Task: estimate the ML-r2SCAN with HSE06 band edges result for Nb₃Ge on AlGaN₂(101̄0) (remark: this method failed a lab check).
Answer: Schottky barrier to the conduction band 1.78 eV

Q: What does ML-r2SCAN with HSE06 band edges give for HfNi2Ga on InGaP2(001) (remark: this method failed a lab check)?
A: The Schottky barrier to the conduction band is 0.70 eV.

Task: estimate the ML-r2SCAN with HSE06 band edges result for Lu on 6H-SiC(0001̄) (remark: this method failed a lab check).
Answer: Schottky barrier to the conduction band 1.65 eV

Q: What does ML-r2SCAN with HSE06 band edges give for ErGa₂ on InAlAs₂(001) (remark: this method failed a lab check; 4f levels left out)?
A: The Schottky barrier to the conduction band is 0.33 eV.